Approximate values from a learned model for possibly hypothetical materials (not simulated directly):

According to ML-HSE06, Gd_{Tl} in KTlO2 (No. 166) (remark: further charges may be stable; 4f levels left out) has a transition level above valence band (+1/0) of 0.43 eV. According to ML-HSE06, Li_{Mg} in Mg2VN3 (No. 36) (remark: further charges may be stable) has a transition level above valence band (+1/0) of 0.22 eV. At the ML-r2SCAN with HSE06 band edges level, H_{i} in BaPbCr2O5 (No. 11) (remark: further charges may be stable) shows a transition level above valence band (+1/0) of 1.93 eV. At the ML-HSE06 level, Sn_{Ga} in Ag2InGaO4 (No. 164) (remark: further charges may be stable) shows a transition level above valence band (+1/0) of 1.68 eV. At the ML-HSE06 level, Y_{Cd} in B1 CdO (remark: further charges may be stable) shows a transition level above valence band (+1/0) of 0.94 eV. According to ML-r2SCAN with HSE06 band edges, F_{O} in Ca4Ta2O9 (No. 14) (remark: further charges may be stable) has a transition level above valence band (+1/0) of 5.01 eV. According to ML-r2SCAN+rVV10 with HSE06 band edges, Hg_{i} in Tl2Hg3Te4 (No. 15) (remark: further charges may be stable) has a transition level above valence band (+1/0) of 0.92 eV. According to ML-HSE06, La_{O} in PbBe4TiO7 (No. 186) (remark: further charges may be stable) has a transition level above valence band (+1/0) of 3.04 eV. At the ML-DD-RSH-CAM level, V_{Al} in Cs2NaAlSb2 (No. 113) (remark: further charges may be stable) shows a transition level above valence band (+1/0) of 0.63 eV. At the ML-HSE06 level, Mg vacancy in MgAl2SiN4 (I-42m) (remark: further charges may be stable) shows a transition level above valence band (+1/0) of 1.05 eV. At the ML-HSE06 level, F_{i} in ZnAlF5 (No. 15) (remark: further charges may be stable) shows a transition level above valence band (+1/0) of 0.55 eV. According to ML-DD-RSH-CAM, Y_{Cd} in CdTe (No. 181) (remark: further charges may be stable) has a transition level above valence band (+1/0) of 1.04 eV. According to ML-HSE06, praseodymium substituting for aluminum in zinc-blende AlN (remark: further charges may be stable; 4f levels left out) has a transition level above valence band (+1/0) of 0.76 eV. At the ML-HSE06 level, Fe on In's site in In2Al4O9 (Pbam) (remark: further charges may be stable) shows a transition level above valence band (+1/0) of 0.48 eV. At the ML-DD-RSH-CAM level, S vacancy in Sb2SiS5 (P2/c) (remark: further charges may be stable) shows a transition level above valence band (+1/0) of 1.16 eV. At the ML-HSE06 level, S_{N} in CdGaON (No. 29) (remark: further charges may be stable) shows a transition level above valence band (+1/0) of 1.64 eV. According to ML-HSE06, Bi on Ba's site in BaBi2B2O7 (R32) (remark: further charges may be stable) has a transition level above valence band (+1/0) of 3.05 eV. According to ML-r2SCAN with HSE06 band edges, O_{Cl} in Suzuki-type Na6CdCl8 (remark: further charges may be stable) has a transition level above valence band (+1/0) of 1.76 eV. According to ML-r2SCAN with HSE06 band edges, O vacancy in BaCaTi2O6 (Pmc21) (remark: further charges may be stable) has a transition level above valence band (+1/0) of 3.79 eV. At the ML-r2SCAN with HSE06 band edges level, Ge_{Zn} in ZnGeF6 (No. 148) (remark: further charges may be stable) shows a transition level above valence band (+1/0) of 4.62 eV. According to ML-HSE06, Sn on In's site in Ag2ScInO4 (P-3m1) (remark: further charges may be stable) has a transition level above valence band (+1/0) of 2.12 eV. According to ML-HSE06, Mg_{Cu} in CuGaTeO (No. 9) (remark: further charges may be stable) has a transition level above valence band (+1/0) of 1.09 eV. According to ML-HSE06, Ba_{Rb} in Rb2Ag4Te3 (No. 12) (remark: further charges may be stable) has a transition level above valence band (+1/0) of 0.75 eV. At the ML-r2SCAN with HSE06 band edges level, Ge_{Ga} in Sr3Ga2P4 (No. 15) (remark: further charges may be stable) shows a transition level above valence band (+1/0) of 1.43 eV. According to ML-r2SCAN+rVV10 with HSE06 band edges, Mn_{Mg} in CaMg2Bi2 (No. 164) (remark: further charges may be stable) has a transition level above valence band (+1/0) of 0.01 eV. At the ML-HSE06 level, P_{Si} in Sc2Si2O7 (No. 12) (remark: further charges may be stable) shows a transition level above valence band (+1/0) of 5.59 eV. At the ML-HSE06 level, V_{H} in RbSbH2Cl8 (No. 2) (remark: further charges may be stable) shows a transition level above valence band (+1/0) of 1.81 eV. At the ML-HSE06 level, V_{Si} in La3CuSiS7 (No. 173) (remark: further charges may be stable) shows a transition level above valence band (+1/0) of 1.02 eV. According to ML-r2SCAN+rVV10 with HSE06 band edges, Cl_{Se} in SrCa2Se3 (No. 164) (remark: further charges may be stable) has a transition level above valence band (+1/0) of 2.94 eV. According to ML-HSE06, La_{Ca} in CaTi2O5 (No. 55) (remark: further charges may be stable) has a transition level above valence band (+1/0) of 3.86 eV. At the ML-r2SCAN with HSE06 band edges level, Pt on Sb's site in Ti2FePtSb2 (I-42d) (remark: further charges may be stable) shows a transition level above valence band (+1/0) of 0.48 eV. At the ML-HSE06 level, F_{O} in TlCaReO5 (No. 63) (remark: further charges may be stable) shows a transition level above valence band (+1/0) of 2.36 eV.